A fitted model's guesses for real and hypothetical materials

With ML-r2SCAN+rVV10 with HSE06 band edges, we obtain for SnO2(110) [P42/mnm] covered by BaTiO3(100) [P4mm], fit 3 a valence band step from SnO2 to BaTiO3 of 0.80 eV.
Calculations on GaAs(100) [F-43m] covered by LaCuOS(001) [P4/nmm], fit 2 with ML-r2SCAN+rVV10 with HSE06 band edges yield a valence band step from GaAs to LaCuOS of -0.48 eV.
Calculations on B6P(10-11) [R-3m] covered by Ho2O3(110) [Ia-3] with ML-r2SCAN+rVV10 with HSE06 band edges (remark: 4f levels left out) yield a valence band step from B6P to Ho2O3 of -2.00 eV.
Calculations on I4/mmm Ba2ZnN2(110) on Pm-3m BaSnO3(100), fit 2 with ML-r2SCAN+rVV10 with HSE06 band edges yield a valence band step from BaSnO3 to Ba2ZnN2 of 2.04 eV.
With ML-r2SCAN+rVV10 with HSE06 band edges, we obtain for CaMg2As2(0001) [P-3m1] covered by Ca2Si(100) [Pnma] a valence band step from CaMg2As2 to Ca2Si of 0.83 eV.
Calculations on P42/mnm GeO2(100) on Pm-3m KMgF3(110) with ML-r2SCAN+rVV10 with HSE06 band edges yield a valence band step from KMgF3 to GeO2 of 2.39 eV.
Calculations on Si(110) [Fd-3m] covered by PtO2(110) [Pnnm], fit 4 with ML-r2SCAN+rVV10 with HSE06 band edges yield a valence band step from Si to PtO2 of -0.77 eV.
Calculations on BN(0001) [P63/mmc] covered by Mg2Ge(111) [Fm-3m] with ML-r2SCAN+rVV10 with HSE06 band edges yield a valence band step from BN to Mg2Ge of 3.97 eV.